compound & theory & remark & static relative permittivity εr \\
\hline
amorphous Zn58Sn37Sb5 oxide & ML-DFT (r2SCAN) & a learned potential made the glass & 15 \\